Surrogate-model predictions

- Si2N2O in Cmc21, Ti_Si–Te_N: ML-predicted HSE association energy (> 0 is attractive) for (Te_N-Ti_Si)²⁻ from Te_N⁻ + Ti_Si⁻ 0.45 eV
- α-quartz SiO2 in P3221, Zn on Si's site next to a vacancy of O: ML-estimated HSE (remark: shallow levels aren't counted) (0/−) thermodynamic transition level above the valence band edge 4.09 eV
- hexagonal La2O3 in P-3m1, vanadium interstitial defect neighboring a C atom occupying a La lattice site: ML-predicted HSE (remark: shallow levels aren't counted) (0/2−) thermodynamic transition level above the valence band edge 3.69 eV
- BN in F-43m, Ca on B's site next to Sn on B's site: ML-estimated HSE association energy (> 0 is attractive) for (Ca_B-Sn_B)⁺ from Ca_B⁰ + Sn_B⁺ 0.53 eV
- tetragonal SnO, Lu hopping between interstitial positions, charge state +3: ML-predicted r²SCAN migration barrier 1.1 eV
- zincblende GaP in F-43m, Cl_i–F_P: ML-HSE association energy (> 0 is attractive) for p-type limit, E_F = E_v 0.33 eV
- wurtzite BeO, In hopping between interstitial positions, charge state +1: surrogate HSE migration barrier 1.23 eV
- zincblende InP, Pd hopping between interstitial positions, charge state +2: ML-predicted r²SCAN migration barrier 0.81 eV
- anatase (TiO2), Hf_Ti–Al_Ti: surrogate HSE association energy (> 0 is attractive) for neutral defects 0.03 eV
- m-ZrO2, Sc_Zr–Sb_Zr: estimated HSE association energy (> 0 is attractive) for (Sb_Zr-Sc_Zr)²⁻ from Sb_Zr⁻ + Sc_Zr⁻ -0.07 eV
- Cu2O in Pn-3m, Lu on Cu's site next to a vacancy of O: ML-HSE association energy (> 0 is attractive) for (Lu_Cu-Vac_O)²⁺ from Lu_Cu²⁺ + Vac_O⁰ 0.19 eV
- zincblende ZnTe, F_i–Cl_Te: ML-HSE (remark: shallow levels aren't counted) (0/2−) thermodynamic transition level below the conduction band edge 0.1 eV